These calculated values have been blurred a little, so none is exact.

Based on approximate r2SCAN+rVV10 with HSE06 band edges, the Ev(KAgO) - Ev(TiO2) for a KAgO (110) [I4/mmm]/TiO2 (101) [P4_2/mnm] stack is estimated at about -0.37 eV.
Using approximate r2SCAN+rVV10 with HSE06 band edges, we find that the Ec(NdOCl) - Ec(TeO2) for a NdOCl (001) [P4/nmm]/TeO2 (100) [P4_12_12] stack (remark: 4f levels left out) is 0.8 eV.
Approximate HSE06 + spin-orbit coupling predicts the segregation energy E_seg from the bulk for Sb for Si in plane 2 (site 1, with 4 Si as neighbours) at a contact of amorphous Mo0.33Si0.67 on Si, sample 4 to be about -0.9 eV.
The approximate HSE06 + spin-orbit coupling result for the change in n-type Schottky barrier height of the Sn-doped a-Ti0.50Si0.50/Si contact (sample 7, dopant on Si site 1 in the film, coordination 3 Ti + 2 Si) is about -0.17 eV.
For a system consisting of the Pt host with C solute at T = 700 K, the approximate r2SCAN Gibbs energy of GB segregation is about -0.53 eV.
With the approximate r2SCAN with HSE06 band edges functional, the barrier height ΦBp for VSi2 on GaP(001) (remark: this method failed a lab check: a barrier's change between two contacts on one III–V crystal; this method failed a lab check: a barrier's change between two nitrides or other such compounds on Si or Ge) works out to about 1.19 eV.
The table lists the approximate HSE06 metastable acceptor ionization energy (−/0) for interstitial Li in monoclinic HfO2 (P21/c) (remark: some electrons of Li_i(-1) may be the host's own) as 5.5 eV.
Density functional theory with approximate r2SCAN+rVV10 with HSE06 band edges puts the Ec(BiOF) - Ec(RbAlF4) for a BiOF (001) [P4/nmm]/RbAlF4 (001) [P4/mbm] stack at -5.35 eV.
In approximate r2SCAN with hybrid band edges, the ΔEc (Si0.8Sr0.2O1.31N0.33 relative to GaN) associated with the a-Si0.8Sr0.2O1.31N0.33/GaN interface (remark: a learned potential made the glass; this method failed a lab check: barrier for electrons) is about 2.9 eV.
Evaluating the interface separation energy for a film of Pd2Ge (10-10) [P-62m] on CuAlS2 (101) [I-42d] (remark: this method failed a lab check: work of separation) with approximate r2SCAN+rVV10 gives about 0.93 J m-2.
The short answer is that the approximate HSE06 complex binding energy (Fermi level at the valence band maximum, positive means attraction) for a Ta_Sn-H_i pair in rutile tin dioxide is -0.4 eV.
For a Nb2Se9 (010) [P-1]/MoS2 (0001) [R3m] stack, the Ev(Nb2Se9) - Ev(MoS2) at the approximate r2SCAN+rVV10 with HSE06 band edges level of theory is about -0.1 eV.
Approximate HSE06 E(dopant in Al0.25Ga0.75N) − E(dopant in GaN) for Sb in place of N at the interface of Al0.25Ga0.75N on GaN(0001) (2.85×10¹⁴ per cm²): 0.45 eV.
The predicted E_mig within the (0 0 1) plane for diffusion of Al-site Be via Al vacancies in aluminum nitride (net charge -4) (remark: The guest and the vacancy have formal charges of one sign, so they may repel, and be kept together only by the definition), using approximate HSE06, is 2.6 eV.
[approximate r2SCAN] The ΔE_seg (InP bulk → interface) for Sn replacing Ga or In at the interface of In0.5Ga0.5As grown on InP(001) (at a coverage of 0.72 × 10¹⁴ atoms cm⁻²) is -0.17 eV.
